Within ML-r2SCAN meta-GGA, Ra2Sr(BO3)2 (space group C2/m) (at 300 K) is found to have an isochoric heat capacity of 1.94 MJ/(m³ K).

Within ML-r2SCAN meta-GGA, LuBS₃ (space group R-3c) (at 300 kelvin) is found to have an isochoric heat capacity of 1.65 MJ/(m³ K).

Within ML-r2SCAN+rVV10, RbGaMo₂O₈ (space group P-3m1) (at 300 kelvin) is found to have an isochoric heat capacity of 1.88 MJ/(m³ K).

Li5Er3Al4O13 (space group P-1) (at 300 K) was studied in ML-r2SCAN meta-GGA, where its isochoric heat capacity equals 2.70 MJ/(m³ K).

In₂MoO₆ (space group P4₂/mnm) (at 300 kelvin) was studied in ML-r2SCAN meta-GGA, where its isochoric heat capacity equals 2.59 MJ/(m³ K).

MgInON (space group Pca2₁) (at 300 kelvin) was studied in ML-r2SCAN meta-GGA, where its isochoric heat capacity equals 2.29 MJ/(m³ K).

Within ML-r2SCAN meta-GGA, Na₆Li₂FeCo₃F₁₆ (space group P2₁) (at 300 kelvin) is found to have an isochoric heat capacity of 3.03 MJ/(m³ K).

MgBi2SiO6 (space group C2/c) (at 300 K) was studied in ML-r2SCAN meta-GGA, where its isochoric heat capacity equals 2.46 MJ/(m³ K).

YTl₂TcBr₁₀ (space group P2) (at 300 kelvin) was studied in ML-r2SCAN+rVV10, where its isochoric heat capacity equals 1.22 MJ/(m³ K).

Ca₃CO₅ (space group P2₁) (at 300 kelvin) was studied in ML-r2SCAN meta-GGA, where its isochoric heat capacity equals 2.36 MJ/(m³ K).

RbScS2 (space group P63/mmc) (at 300 K) was studied in ML-r2SCAN meta-GGA, where its isochoric heat capacity equals 1.58 MJ/(m³ K).

Ba₇Zr₃Zn₉S₂₂ (space group P1) (at 300 kelvin) was studied in ML-r2SCAN+rVV10, where its isochoric heat capacity equals 1.57 MJ/(m³ K).

Ba₄GeBr₄ (space group C2/m) (at 300 kelvin) was studied in ML-r2SCAN+rVV10, where its isochoric heat capacity equals 0.99 MJ/(m³ K).

Within ML-r2SCAN meta-GGA, Sb₆GeMoS₈ (space group P6₃mc) (at 300 kelvin) is found to have an isochoric heat capacity of 1.50 MJ/(m³ K).

Within ML-r2SCAN meta-GGA, Ag₂HgGeTeS₃ (space group P1) (at 300 kelvin) is found to have an isochoric heat capacity of 1.53 MJ/(m³ K).

Within ML-r2SCAN+rVV10, Hf5Te5Se3O2 (space group R-3) (at 300 K) is found to have an isochoric heat capacity of 1.53 MJ/(m³ K).